Estimates, from a fitted model

# ML-estimated formation enthalpy [eV/atom]; ML-estimated Debye temperature [K]; ML-estimated thermal conductivity [W/(cm K)]; ML-estimated Young's modulus [GPa]; ML-estimated hardness [GPa]
BaEuFe2As3 | -0.8 244 0.0171 77 3.48
Ir2SO6 | -1.0 341 0.100 141 10.8
Tl3As5Te2F28 | -2.1 172 0.0064 20.0 1.48
CuO12 | -0.02 260 0.0263 23.7 1.85
Tb5Cl3O9 (#19) | -3.2 324 0.0280 103 4.53
DySeF (#129) | -3.1 298 0.0318 117 4.23
Mn2W | 0.00 400 0.112 289 11.2
NaTlI2 | -1.0 115 0.00369 18.8 0.318
Nb2CaF12 | -3.4 286 0.0135 41.5 2.38
MnK2SO5 | -2.1 336 0.0156 49.2 2.03
Ru2S3 | -0.56 460 0.100 222 10.3
Ti2Pr | -0.01 217 0.081 55 1.87
La3SbO6 | -3.2 317 0.0173 104 5.7
O5Sn3 | -1.8 358 0.066 113 7.2
iodine trifluoride (IF3) | -1.3 174 0.0114 22.8 1.65
FeBaBrCl4 | -1.8 181 0.0101 26.5 1.15
ruthenium carbide (RuC) | 0.11 587 0.73 399 18.2
HfNa4O4 | -2.4 396 0.0277 79 3.41
OsS4 | -0.29 212 0.110 47.2 3.49
Mn2.94Rh0.06As1.95 | -0.33 286 0.0286 92 3.21
MgAs2 | -0.41 267 0.0398 52 3.43
RbAsH6 | -0.04 210 0.0159 14.6 1.08
AlGe | -0.05 349 0.103 96 4.13
GaVPd2 | -0.43 241 0.101 118 3.31